Estimates, from a fitted model

Columns: ML-estimated longitudinal sound velocity [km s⁻¹]; ML-estimated volume per atom V₀ [Å³]; ML-estimated total thermal conductivity [W/(m K)]; ML-estimated Debye temperature [K]; ML-estimated bulk modulus K [gigapascals]
Zn0.74Fe0.18Mg0.0752Ni0.0048Al1.99O4, 8.8, 9.56, 7.6, 750, 212
Cl20Pd3Rb6Sn4, 3.02, 29.2, 0.68, 170, 19.0
Be0.95B0.05, 12.3, 8.15, 100, 1300, 122
zirconium iron iridium antimonide (Zr0.952Fe0.168Ir0.98Sb0.9), 4.77, 19.46, 4.3, 280, 166
hafnium titanium cobalt antimonide (Hf0.83Ti0.17CoSb), 4.87, 18.13, 8, 350, 141
Mn0.3Mg1.7Si0.39Sn0.6Bi0.01 (Fm-3m), 5.1, 21.0, 2.5, 320, 55
Zn-Ni-Pt compound ZnNi7Pt3, 4.83, 12.39, 67, 340, 209
platinum(II) bromide, 2.13, 27.1, 3.8, 120, 18.6
BiCoSeO, 3.70, 17.67, 3.3, 210, 73
gadolinium silicide (Gd3Si2), 4.27, 24.9, 2.3, 270, 65
NiSeY, 4.68, 18.89, 8, 280, 85
Ta11Cs3H9N3 (P21/c), 3.76, 14.76, 9, 230, 78
Sb2Pb2O5, 2.82, 18.09, 1.7, 210, 30.6
silver phosphide (Ag2P7), 5.0, 20.2, 2.5, 330, 53